# A fitted model's guesses for materials that may not exist (not simulated directly)

[ML-r2SCAN+rVV10 with HSE06 band edges] P63/mmc Mg(10-10) on Fm-3m RbF(100) (remark: this method failed a lab check): Schottky barrier height for electrons = 1.00 eV
[ML-DFT (r2SCAN)] Hf3B3C in No. 63: shear modulus G = 185 GPa
[ML-DFT (r2SCAN)] TiCaK2O4 in No. 31: hole effective mass mh* = 7.7 m₀
[ML-HSE06 + spin-orbit coupling] In0.25Al0.375Ga0.375As/Al0.625In0.375As heterojunction on a (001) In0.25Al0.75As substrate (remark: this method failed a lab check): Ev(In0.25Al0.375Ga0.375As) - Ev(In0.375Al0.625As) = 0.10 eV
[ML-DFT (r2SCAN)] amorphous Mg62Se38 oxynitride with 14% N (remark: a learned potential made the glass): formation energy = -2.16 eV/atom
[ML-r2SCAN+rVV10] TlYEuLiSe4 in No. 9: shear modulus G = 19.9 GPa
[ML-DFT (r2SCAN)] (001)-oriented AuRe2 surface in No. 136: work function = 4.83 eV
[ML-r2SCAN+rVV10] NpAc2Cs3Se6 in No. 12: conduction-band effective mass = 0.58 m₀
[ML-r2SCAN+rVV10, averaged at 300 K] NaSbO3 in No. 167: avg. mh* = 3.12 m₀
[ML-r2SCAN+D3] amorphous Si25Se51Te24 (remark: a learned potential made the glass): formation energy = -0.23 eV/atom
[ML-DFT (r2SCAN)] crystalline Nb3AlN4 on amorphous HfO2 with 2 O/nm² between them (remark: a learned potential made the glass; this method failed a lab check): EWF = 3.92 eV
[ML-HSE06 + spin-orbit coupling] InAs/In0.25Al0.75As0.6875Sb0.3125 heterojunction on a (001) GaSb substrate (remark: this method failed a lab check): Ev(InAs) - Ev(In0.25Al0.75As0.6875Sb0.3125) = -0.07 eV
[ML-r2SCAN+rVV10] Tl(0001) on Ti2N(101) (anti-rutile structure) (remark: this method failed a lab check): work of separation W_sep = 1.83 J/m2
[ML-DFT (r2SCAN)] CsBrO4 in No. 141: shear modulus G = 6.9 GPa
[ML-DFT (r2SCAN)] Ba5La6Y4Tc5 in P-4m2: predicted bandgap = 0.00 eV
[ML-hybrid DFT (HSE06)] BeS2 in No. 113: εs = 6.14